Estimates from a network trained on simulations for materials that may not exist:

- trigonal Y4Be4SiGeO14 (P3m1), at 300 K: ML-DFT-r2SCAN lattice thermal diffusivity 1.52 mm²/s
- K2Zn(PO4)(OH) (P21/c), at 300 K: ML-DFT-r2SCAN lattice thermal diffusivity 0.45 mm²/s
- monoclinic Pr2MgIrO6 (P21/c), at 300 K: ML-DFT-r2SCAN lattice thermal diffusivity 2.00 mm²/s
- ZnSSe (P213), at 300 K: ML-DFT-r2SCAN lattice thermal diffusivity 0.71 mm²/s
- rhombohedral Na2LiAlH6 (R-3m), at 300 K: ML-DFT-r2SCAN lattice thermal diffusivity 2.38 mm²/s
- orthorhombic Ba2AlN2F (Pnma), at 300 K: ML-DFT-r2SCAN lattice thermal diffusivity 1.28 mm²/s
- monoclinic NiSiO3 (nickel metasilicate) (C2/c), at 300 K: ML-r²SCAN+U lattice thermal diffusivity 2.16 mm²/s
- monoclinic SrZr(AsO4)2 (Cm), at 300 K: ML-DFT-r2SCAN lattice thermal diffusivity 0.73 mm²/s
- langasite-type calcium tantalum aluminum silicate, at 300 K: ML-DFT-r2SCAN lattice thermal diffusivity 0.69 mm²/s
- orthorhombic CaSb4S2O7 (Immm), at 300 K: ML-DFT-r2SCAN lattice thermal diffusivity 0.98 mm²/s
- orthorhombic Ba4AsF5 (Immm), at 300 K: ML-DFT-r2SCAN lattice thermal diffusivity 1.07 mm²/s
- tetragonal Li2CaNbF8 (I-4), at 300 K: ML-DFT-r2SCAN lattice thermal diffusivity 1.00 mm²/s
- monoclinic Ba6Tb2Cd5S14 (C2/c), at 300 K: ML-r²SCAN+rVV10 lattice thermal diffusivity 0.65 mm²/s
- cubic Ca4As2Se (Fd-3m), at 300 K: ML-r²SCAN+rVV10 lattice thermal diffusivity 3.09 mm²/s
- monoclinic HfPb2O4 (P21/c), at 300 K: ML-DFT-r2SCAN lattice thermal diffusivity 0.96 mm²/s
- triclinic Mg3Ag6SnPt2O12 (P-1), at 300 K: ML-DFT-r2SCAN lattice thermal diffusivity 3.68 mm²/s
- PO2F (P212121), at 300 K: ML-r²SCAN+rVV10 lattice thermal diffusivity 1.29 mm²/s
- Li2AgIn2AlTe6 (I-42d), at 300 K: ML-DFT-r2SCAN lattice thermal diffusivity 1.65 mm²/s
- cubic Na8ZrSb4 (Fd-3m), at 300 K: ML-r²SCAN+rVV10 lattice thermal diffusivity 0.77 mm²/s
- cubic Mg6MnSe8 (Fm-3m), at 300 K: ML-DFT-r2SCAN lattice thermal diffusivity 1.98 mm²/s
- rhombohedral RbScS2 (R-3m), at 300 K: ML-r²SCAN+rVV10 lattice thermal diffusivity 2.89 mm²/s
- monoclinic K8V3Cu2O14 (Cm), at 300 K: ML-DFT-r2SCAN lattice thermal diffusivity 0.40 mm²/s
- TlGa3Se4 (P63mc), at 300 K: ML-r²SCAN+rVV10 lattice thermal diffusivity 1.67 mm²/s
- tetragonal YSbV2O8 (I-4m2), at 300 K: ML-DFT-r2SCAN lattice thermal diffusivity 1.39 mm²/s
- rhombohedral BeZnS2 (R3m), at 300 K: ML-r²SCAN+rVV10 lattice thermal diffusivity 14.6 mm²/s
- monoclinic ZrTiS4 (P2/m), at 300 K: ML-r²SCAN+rVV10 lattice thermal diffusivity 1.97 mm²/s
- monoclinic Ba2Mg2As2S (C2/m), at 300 K: ML-DFT-r2SCAN lattice thermal diffusivity 1.57 mm²/s
- rhombohedral Ba3As3N7 (R3m), at 300 K: ML-DFT-r2SCAN lattice thermal diffusivity 0.98 mm²/s
- trigonal SrCaNa2P2 (P-3m1), at 300 K: ML-DFT-r2SCAN lattice thermal diffusivity 1.12 mm²/s
- orthorhombic P5Ga3 (Pbam), at 300 K: ML-DFT-r2SCAN lattice thermal diffusivity 6.3 mm²/s
- monoclinic TlErCl4 (P2/c), at 300 K: ML-r²SCAN+rVV10 lattice thermal diffusivity 0.41 mm²/s
- orthorhombic CsCdVS4 (Pnma), at 300 K: ML-r²SCAN+rVV10 lattice thermal diffusivity 0.382 mm²/s